Values estimated by a neural network for known or invented materials (not simulated directly).

| compound | symmetry | case | theory | remark | ionization potential [eV] |
|---|---|---|---|---|---|
| AlNaCs2H6(10-10) surface | P-3m1 | - | ML-r2SCAN | - | 3.33 |
| Sn2Li2Te2Se3(0001) surface | P-3m1 | - | ML-r²SCAN+rVV10 | - | 5.35 |
| BiSbCl8(10-1) surface | P-1 | - | ML-r2SCAN | - | 8.14 |
| Sc2UCa3P6(100) surface | C2/m | - | ML-r2SCAN | - | 4.38 |
| InNd3S6(001) surface | Pnnm | - | ML-r²SCAN+rVV10 | 4f levels left out | 5.83 |
| KNaTlBi | P4/nmm | (001) surface | ML-r2SCAN | - | 2.58 |
| Ba6Ti4O15(001) surface | P4/nmm | - | ML-r2SCAN | - | 3.26 |
| In3Na5K10S12(010) surface | Pbca | - | ML-r²SCAN+rVV10 | - | 3.57 |
| W6CsFrCl18(123) surface | I-4 | - | ML-r²SCAN+rVV10 | - | 5.93 |
| Sr2OSe | Pmmn | (010) surface | ML-r²SCAN+rVV10 | - | 3.80 |
| RbIO3 | R3c | (11-20) surface | ML-r2SCAN | - | 6.35 |
| TiHfZn2N4(100) surface | Pmn21 | - | ML-r2SCAN | - | 5.00 |
| silicon(IV) oxide(201) surface | P42/mnm | - | ML-r2SCAN | - | 8.08 |
| In4CdAs4Se(11-20) surface | R3m | - | ML-r²SCAN+rVV10 | - | 5.23 |
| Ca40Zn7GeN32 | Imm2 | (010) surface | ML-r2SCAN | - | 2.60 |
| GaCsH4(110) surface | P42/nmc | - | ML-r2SCAN | - | 6.24 |